Estimates for ideal, clean interfaces

ML-predicted r2SCAN+rVV10 predicts that FeAl3Si2(001) deposited on LuRh2(100) has a work of separation per unit area of 4.6 J m-2.

ML-predicted r2SCAN+rVV10 predicts that Ba2ZrS4(001) deposited on SrZrN2(10-14) has a work of separation per unit area of 0.6 J m-2.

ML-predicted r2SCAN+rVV10 gives Nb6C5(110) deposited on Cr3C(010) a work of separation per unit area of 5.9 J m-2.

ML-predicted r2SCAN+rVV10 gives R-3 Mo3Te4(10-11) on P63/mmc Sr(10-10) a work of separation per unit area of 1.8 J m-2.

ML-predicted r2SCAN+rVV10 gives ZrRu(110) deposited on BaSe3(101) (remark: this method failed a lab check: work of separation) a work of separation per unit area of 2.8 J m-2.

ML-predicted r2SCAN+rVV10 gives the CuZn(110)/ZnTiO3(10−14) interface (remark: this method failed a lab check: a work of adhesion's change between two substrates) an interface separation energy of 1 J m-2.

ML-predicted r2SCAN+rVV10 predicts that the Ca(001)/Al-terminated AlB2(0001) interface (remark: this method has passed no lab check, and failed one on pairs that react) has an interface separation energy of 1.4 J m-2.

ML-predicted r2SCAN+rVV10 gives Ag(100) deposited on ZrTe(10-11) a work of separation per unit area of 1.8 J m-2.

ML-predicted r2SCAN+rVV10 predicts that the Zr(0001)/ScN(001) interface (remark: this method failed its lab check) has an interface separation energy of 2.3 J m-2.

ML-predicted r2SCAN+rVV10 predicts that Cmcm AgCuS(010) on P21/c ZnAs2(100) has a work of separation per unit area of 0.9 J m-2.

ML-predicted r2SCAN+rVV10 gives Co2Si(101) deposited on VTc(110) a work of separation per unit area of 5.3 J m-2.

ML-predicted r2SCAN+rVV10 gives VTc(100) deposited on CuSbS2(001) (remark: this method failed a lab check: work of separation) a work of separation per unit area of 3.6 J m-2.

ML-predicted r2SCAN+rVV10 gives Cu(001) on B-ended AlB2(0001) (aluminium diboride structure) (remark: this method has passed no lab check, and failed one on pairs that react) an interface separation energy of 3.3 J m-2.

ML-predicted r2SCAN+rVV10 predicts that bcc W(100) deposited on Ac(110) has a work of separation per unit area of 2.8 J m-2.

ML-predicted r2SCAN+rVV10 gives Ag2SO4(001) deposited on AuBr(001) a work of separation per unit area of 0.3 J m-2.

ML-predicted r2SCAN+rVV10 gives Fm-3m NdTe(100) on P6/mmm CoSn(0001) a work of separation per unit area of 2.1 J m-2.